Rough figures, taken from calculations and perturbed at random

## alpha-alumina, complex of a germanium atom occupying an aluminum lattice site and a nitrogen atom occupying an oxygen lattice site
approximate HSE06 results
(+/0) charge transition level above the VBM: 1.81 eV